Read every value below as a machine-learned estimate of what the stated method would give, not as a calculation or measurement. Some random noise has been added.

Our surrogate DFT (r2SCAN) estimate of the segregation energy for the Au_i defect in the interfacial region of TiCu2Al (relaxed from COD 1541231)/Si (110) (remark: an idealized interface) is -3.18 eV.
System: the interface between Au (111) and KCl (001) containing a sheet density of 3.4e14 B atoms per cm² (remark: this method failed a lab check: a work of adhesion's change between two substrates); functional: surrogate r²SCAN+rVV10; relaxed work of adhesion: 0.34 J/m2.
Q: What is the surrogate hybrid DFT (HSE06) total vacancy-dopant binding energy for a vacancy whose nearest neighbours include three Be and one P in diamond cubic Si (remark: all defects neutral)? A: about 6.26 eV.
The surrogate hybrid DFT (HSE06) value of the total binding energy (neutral cluster relative to all its separate neutral parts, positive if bound) for a complex of one vacancy and one In and two Te on adjoining lattice sites in diamond-cubic Ge is 5.53 eV.
For Au (111) in contact with TiN (001) across an interface containing B impurities at 5.6e14 cm⁻² (remark: this method has passed no lab check, and failed one on pairs that react), we find the surrogate r²SCAN+rVV10 work of adhesion (energy per area to part the interface into relaxed surfaces, leaving the impurity where the energy is lower) to be 2.60 J/m2.
The entry for Mo (110) on Nb2O5 (111) with an amount of O equivalent to 1/4 ML where the two meet (remark: this method failed a lab check: a work of adhesion's change between two substrates) records the surrogate r²SCAN+rVV10 interfacial work of separation as 1.4 J/m2.
The table lists the surrogate hybrid DFT (HSE06) attachment energy (one extra neutral interstitial joining a neutral cluster, positive if bound) for the defect in Ge made by adding the Ru_i defect to the vacancy-dopant cluster PV as about 3.91 eV.
In the surrogate r²SCAN+rVV10 description of the La (111)/W-terminated WC (0001) stack with Zr at a dose of 1.1e15 cm^-2 between the layers (remark: this method has passed no lab check, and failed one on pairs that react), the interfacial work of separation is 2.0 J/m2.
Going by surrogate DFT (r2SCAN), the bulk-to-interface transfer energy (dopant energy at the best interface site minus that in the semiconductor) for Pb (fcc) on Si (110) with the Ni interstitial at the interface (remark: an idealized interface) should be -0.8 eV.
System: an interstitial O atom at an interface site in the Zr5Ge3 (Mn5Si3 type)/Si (110) stack (remark: an idealized interface); functional: surrogate DFT (r2SCAN); interface segregation energy: -0.5 eV.
The table lists the surrogate DFT (r2SCAN) segregation energy per atom (most stable interface position minus a position inside the semiconductor) for a single F interstitial at the Si (111) face beneath a layer of Ni3Ge (remark: an idealized interface) as -0.63 eV.
Next is the Na (110)/C54-structured TiSi2 (001) stack with an amount of C equivalent to 1.00 ML between the layers (remark: this method has passed no lab check, and failed one on pairs that react), where surrogate r²SCAN+rVV10 puts the work of separation (relaxed, with the impurity staying on whichever surface gives the lower energy) at 1.5 J/m2.
Note that the surrogate DFT (r2SCAN) work of separation for a film of In (101) on MoSi-terminated Mo3Si (001) with B at a coverage of 1.17 ML at the interface (remark: not checked against measurements) is 1.49 J/m2.
The surrogate DFT (r2SCAN) result for the best-site segregation energy (interface minus semiconductor interior) of a single Na interstitial at the interface of Zr5Si3 (Mn5Si3 type) on Ge (110) (remark: an idealized interface) is -1.67 eV.
Surrogate DFT (r2SCAN) predicts the segregation energy (negative when the best interface site is more stable than a site inside the semiconductor) for an extra Nb atom between lattice sites in the interfacial region of La0.9Ga0.1O1.5/SiGe (001) (remark: an idealized interface; a learned potential made the glass) to be about -2.4 eV.
The interstitial trapping energy that surrogate hybrid DFT (HSE06) assigns to an interstitial Mn atom held at the vacancy-centred ZnV cluster in diamond cubic silicon (remark: all defects neutral) is 3.0 eV.
Surrogate DFT (r2SCAN) | an extra Fe atom between lattice sites located at the Si (001)/ScB2 (relaxed from COD 1510831) boundary (remark: an idealized interface) | segregation energy per dopant atom | -2.8 eV
